1. Zr6Zn5In in Immm: ML-r2SCAN bulk elastic modulus 109 GPa
2. VO2Cl in Cc: ML-HSE06, on the structure from r2SCAN high-frequency dielectric constant (HSE06) 4.51